ML estimates (not first-principles results)

When Ag-site Sr (SrAg) in AgGaS2 [I-42d] (defect formation energy minimized over growth conditions) is calculated with ML-r2SCAN with HSE06 band edges (remark: further charges may be stable), the defect formation energy with EF halfway between the VBM and CBM is 1.24 eV.
When O vacancy in SiO2 [I4/m] (in the growth that favours it most) is calculated with ML-r2SCAN with HSE06 band edges (remark: further charges may be stable), the defect formation energy with EF halfway between the VBM and CBM is 1.49 eV.